These calculated values have been blurred a little, so none is exact.

Method: approximate DFT-HSE06; property: binding energy (positive if they attract) (Ti_Mg(0) + v_Mg(-2) → Ti_Mg–v_Mg(-2)); structure: a complex of titanium incorporated on the magnesium sublattice and a magnesium vacancy in MgO (Fm-3m); value: about 0.0 eV.
Approximate DFT-HSE06 predicts the binding energy (positive if they attract) (Fermi level at the host's own trapped hole's level) for a strontium divacancy in tetragonal O3SrTi (I4/mcm) (remark: sensitive to the host's soft mode; the perfect host can distort, which the reference lacks; the host may rearrange around v_Sr–v_Sr(0); the host may rearrange around v_Sr(0)) to be 0.90 eV.
Our approximate DFT-HSE06 estimate of the binding energy (positive if they attract) (N_O(0) + Zn_Al(-1) → N_O–Zn_Al(-1)) for a complex of nitrogen incorporated on the oxygen sublattice and zinc incorporated on the aluminum sublattice in sapphire (Al2O3) is about 0.6 eV.
Result for a complex of carbon incorporated on the oxygen sublattice and sulfur incorporated on the oxygen sublattice in beta-Ga2O3 (C2/m), approximate DFT-HSE06 level, binding energy (positive if they attract) (Fermi level at mid-gap): about 0.6 eV.
The entry for a vacancy of La next to interstitial H in hexagonal La2O3 (P-3m1) (remark: the host may rearrange around v_La–H_i(0); the host may rearrange around v_La(-1)) records the approximate DFT-HSE06 binding energy (positive if they attract) (v_La(-1) + H_i(+1) → v_La–H_i(0)) as 1.14 eV.
For a complex of germanium incorporated on the zirconium sublattice and germanium incorporated on the zirconium sublattice in monoclinic O2Zr (P2_1/c), the approximate DFT-r2SCAN binding energy (positive if they attract) (Ge_Zr(-2) + Ge_Zr(0) → Ge_Zr–Ge_Zr(-2)) is 0.4 eV.
Entry for a complex of aluminum incorporated on the indium sublattice and molybdenum incorporated on the indium sublattice in bixbyite In2O3 (Ia-3): approximate DFT-r2SCAN binding energy (positive if they attract) (Al_In(0) + Mo_In(+3) → Al_In–Mo_In(+3)) = about 0.06 eV.
This section concerns a complex of lanthanum incorporated on the hafnium sublattice and silicon incorporated on the hafnium sublattice in o-HfO2 (Pca2_1) (remark: the host may rearrange around La_Hf–Si_Hf(+1)), whose binding energy (positive if they attract) (La_Hf(0) + Si_Hf(+1) → La_Hf–Si_Hf(+1)) in approximate DFT-r2SCAN is about 0.81 eV.
